A fitted model's guesses for materials that may not exist (not simulated directly):

monoclinic Mg2Zn4Cu5S11 (space group C2/m) was studied in ML-DFT-r2SCAN, where its predicted band-gap energy equals 0.00 eV. MgZr/amorphous Al2O3 was studied in ML-DFT-r2SCAN (remark: a learned potential made the glass; this method failed a lab check), where its eWF equals 3.43 eV.